1. HfZn₃ (R3̄m, no. 166): ML-DFT (r2SCAN) predicted band gap 0.00 eV
2. amorphous Y₂O₃-Al₂O₃-SnO₂-MgO (molar ratio 34.6:19.2:35.4:10.8): ML-r2SCAN+rVV10 (remark: a learned potential made the glass) Young's modulus 124 GPa
3. LiCuAl₂S₄(0 0 1) surface (P2₁, no. 4): ML-DFT (r2SCAN) ionization potential 5.44 eV
4. Ni₂Ge on GaSb(110): ML-DFT (r2SCAN) interface energy 0.83 J/m²
5. Ba12AcLa3In4Se24 (R-3c): ML-r2SCAN+rVV10 electron effective mass 0.69 m_e
6. HgAlBr₄(1 2̄ 2) surface (P1̄, no. 2): ML-r2SCAN+D4 surface energy 0.11 J/m2
7. BaCa₃Ta₂B₂N₈ (Cm, no. 8): ML-DFT (r2SCAN) formation energy -1.36 eV/atom
8. amorphous HfO₂-BaO-Nb₂O₅ (molar ratio 60.7:34.6:4.7): ML-r2SCAN+rVV10 (remark: a learned potential made the glass) Young's modulus 81 GPa
9. Ba₈Mn₄Au₉Cl₃ (Pmn2₁, no. 31): ML-r2SCAN+rVV10 predicted band gap 0.00 eV
10. Zr₃TaSe₈(101̄7) surface (R3̄m, no. 166): ML-DFT (r2SCAN) surface energy 0.25 J/m2
11. MoGa₅Rh₆ (Cmmm, no. 65): ML-hybrid DFT (HSE06) predicted band gap 0.00 eV
12. film of chalcopyrite CuAlTe₂(001) on hexagonal ZnO(112̄0): ML-r2SCAN+rVV10 with HSE06 band edges valence offset (film less substrate) 1.29 eV
13. LaPtAl (Pnma, no. 62), Al–Pt antisite pair, charge: 0: ML-DFT (r2SCAN) energy to exchange two nearby atoms 1.16 eV
14. tetragonal SnO₂(100)/cubic Cu₃TaS₄(100) stack: ML-r2SCAN+rVV10 (remark: this method failed a lab check) work of separation 0.61 J/m²
15. Cr₇Mo₃W₆C₉ (Cmm2, no. 35): ML-DFT (r2SCAN) formation energy -0.05 eV/atom
16. Zn₂Cd₃Te₄S (Cm, no. 8), Te–Zn antisite pair, charge: 0: ML-r2SCAN+rVV10 energy to exchange two nearby atoms 3.38 eV
17. Cd₄OS₃ (Pmn2₁, no. 31), vacant S site: ML-hybrid DFT (HSE06) (remark: further charges may be stable) transition level above valence band (+1/0) 1.54 eV
18. Cr₂Zn₂F₁₅ (P1, no. 1): ML-HSEsol predicted band gap 1.84 eV
19. amorphous Ba46Si41P9Y4 oxide: ML-r2SCAN+rVV10 (remark: a learned potential made the glass) Young's modulus 50.1 GPa
20. crystalline Ta3Zr on amorphous HfO2: ML-DFT (r2SCAN) (remark: a learned potential made the glass) unrelaxed work of separation 3.39 J/m²
21. Zn₁₁AlSn(2 0 1̄) surface (C2/m, no. 12): an ML model of the study of adsorption in HSE06+D4 (starting from r2SCAN+rVV10's structures) adsorption energy of O by HSE06+D4 -0.36 eV
22. Pb(111)/N-terminated tungsten carbide-type TaN(101̄2) interface: ML-r2SCAN+rVV10 (remark: this method failed a lab check) work of separation 0.90 J/m²
23. Zr2Si3Sn6Au (P-1): ML-DFT (r2SCAN) plasma frequency 3.52 eV
24. Sn₄FeAg₃ (P4/mmm, no. 123): ML-DFT (r2SCAN) formation energy 0.18 eV/atom
25. Na9Be3B10O21(BO3) (R3): ML-DFT (r2SCAN) static dielectric constant 5.44
26. Au(001) on MoN(10−10) (δ-MoN structure): ML-r2SCAN+rVV10 (remark: this method failed a lab check) work of separation 1.83 J/m²
27. Y₁₉Al₈Zn₉Cu₃ (R3̄m, no. 166): ML-DFT (r2SCAN) resistivity at 300 K 122 μΩ cm
28. Mg2Cd3Se5 (Cmc21): ML-DFT (r2SCAN) static dielectric constant 8.5
29. PtAs₄(0 1 0) surface (Ccce, no. 68): ML-RPBE adsorption energy of CO by RPBE -0.17 eV
30. rhombohedral Ga₂O₃(0001)/cubic SnF₃(100) stack, fit 2: ML-r2SCAN+rVV10 (remark: this method failed a lab check) work of separation 0.91 J/m²
31. MgZn₂O₃ (P6₁, no. 169): ML-hybrid DFT (HSE06) electronic permittivity 3.33
32. Cd3ZnS4 (P-43m), Al on Zn's site: ML-hybrid DFT (HSE06) (remark: further charges may be stable) transition level above valence band (+1/0) 2.31 eV